These calculated values have been blurred a little, so none is exact.

For Cl migration by the interstitial mechanism in Al2O3 (C2/m, θ-phase, charge -1), the approximate r2SCAN activation barrier for 3D migration (upper bound) is about 3.20 eV.
The upper limit of the migration energy within the (0 1 0) plane for Zr_i diffusion in polar orthorhombic HfO2 (Pca2_1, No. 29, q = +4) (remark: r2SCAN's barrier changed by +0.48 eV from the smaller supercell to the larger, so it may not be converged in the cell's size), according to approximate r2SCAN, is about 3.04 eV.
The approximate r2SCAN data give the upper limit of the migration energy within the (1 0 0) plane for Fe migration by the vacancy mechanism in Al2O3 (C2/m, θ-phase, on Al's site, paired with a vacancy of Al, charge -3, unpaired electrons: 5) as about 2.9 eV.
The approximate r2SCAN functional places the activation barrier for 3D migration (upper bound) for Zr_i diffusion in bulk 2H-MoS2 (P6_3/mmc, No. 194, q = 0) (remark: In r2SCAN a form with the displaced host atom further from the guest, or the host further rearranged, lies up to 0.3 eV below the lowest compact form) at about 2.48 eV.
For Cr_i diffusion in α-quartz GeO2 (P3_121, No. 152, q = +2, unpaired electrons: 4), we find the approximate r2SCAN activation barrier for 3D migration (upper bound) to be about 0.93 eV.
We report the approximate r2SCAN upper limit of the migration energy within the (1 0 0) plane for Zr_i diffusion in θ-Al2O3 (C2/m, No. 12, q = +2) as 2.16 eV.
The value we adopt for the approximate r2SCAN activation barrier for 3D migration (upper bound) of As_i diffusion in 4H-SiC (P6_3mc, No. 186, q = +3) is 3.3 eV.
Approximate r2SCAN activation barrier for 3D migration (upper bound) for Ni migration by the interstitial mechanism in TiO2 (P42/mnm, rutile, charge +2, unpaired electrons: 2) (remark: By the program's test, r2SCAN's top is a crossing of two electronic states, and not a smooth saddle): about 1.8 eV.
